ML-r2SCAN meta-GGA gives a Bi3Fe gate electrode on a-HfO2, with 7 O/nm² at the interface (remark: a learned potential made the glass; this method failed a lab check) an effective workfunction Φ_eff of 4.97 eV.
ML-r2SCAN meta-GGA gives an Y3Ni gate electrode on a-HfO2, with 7 O/nm² at the interface (remark: a learned potential made the glass; this method failed a lab check) an effective workfunction Φ_eff of 3.32 eV.
ML-r2SCAN meta-GGA gives a Ru3Lu gate electrode on a-ZrO2, with 7 O/nm² at the interface (remark: a learned potential made the glass; this method failed a lab check) an effective workfunction Φ_eff of 4.33 eV.
ML-r2SCAN meta-GGA gives a largely disordered Ca3Al gate electrode on a-Al2O3, with 2 O/nm² at the interface (remark: a learned potential made the glass; this method failed a lab check) an effective workfunction Φ_eff of 3.13 eV.